These calculated values have been blurred a little, so none is exact

Formula, Space group, Case, Functional, 3D migration barrier [eV]
cubic carborundum, #216, "diffusion of the N_C-Va_C complex, 3C, q = +1", approximate r2SCAN, 4.41